Machine-learning estimates, not calculations

compound, space group, case, functional, result
4H-SiC, P63mc, complex of an interstitial F atom and Re at a site normally held by Si at nearest-neighbour separation, surrogate HSE06, binding energy of the pair in charge state +2 1 eV
monoclinic HfO2, -, tantalum at a hafnium site beside lithium substituting for hafnium, surrogate HSE06, charge-neutral pair binding energy 3.85 eV